| Compound | Space group | System | Functional | Energy to exchange two nearby atoms [eV] |
|---|---|---|---|---|
| Ga₄Ni₃ | R3̄m, #166 | nickel–gallium anti-site defect pair, charge: 0 | ML-r²SCAN | 1.46 |
| CdHgS₂ | R3m, #160 | mercury–cadmium anti-site defect pair, charge: 0 | ML-r²SCAN | 0.00 |
| GeIn₃N₂P | P3̄1m, #162 | nitrogen–phosphorus anti-site defect pair, charge: 0 | ML-r²SCAN | 1.89 |
| CuNbTe₂ | P2₁/m, #11 | copper–niobium anti-site defect pair, charge: 0 | ML-r²SCAN | 2.26 |
| Mn3Al14Zn7Ge8 | F222 | Ge and Zn on each other's sites, charge: 0 | ML-r²SCAN | 0.12 |
| VCu3 | P63/mmc | Cu and V on each other's sites, charge: 0 | ML-r²SCAN | 0.52 |
| Hf2Pd3 | Immm | Hf and Pd on each other's sites, charge: 0 | ML-r²SCAN | 1.69 |
| SnS | P4/nmm | S and Sn on each other's sites, charge: 0 | ML-r²SCAN | 3.11 |
| Sr₂Ta₂O₇ (strontium pyrotantalate) | Fd3̄m, #227 | tantalum–strontium anti-site defect pair, charge: 0 | ML-r²SCAN | 2.82 |
| PtSiY | Pnma, #62 | platinum–silicon anti-site defect pair, charge: 0 | ML-r²SCAN | 1.66 |
| MgO₈V₃ | Iba2, #45 | vanadium–magnesium anti-site defect pair, charge: 0 | ML-r2SCAN+U | 0.35 |
| Nb₂O₇PbRb₂ | Imm2, #44 | niobium–rubidium anti-site defect pair, charge: 0 | ML-r²SCAN | 4.66 |
| CuMn₂O₁₄S₂Te₂ | P1̄, #2 | tellurium–manganese anti-site defect pair, charge: 0 | ML-r²SCAN | 1.95 |
| DyTaO₄ (dysprosium tantalate) | R3̄, #148 | dysprosium–tantalum anti-site defect pair, charge: 0 | ML-r²SCAN | 2.44 |
| HfAu2 | I4/mmm | Au and Hf on each other's sites, charge: 0 | ML-r²SCAN | 2.41 |
| CdZnSe2 | R3m | Zn and Cd on each other's sites, charge: 0 | ML-r2SCAN+rVV10 | -0.12 |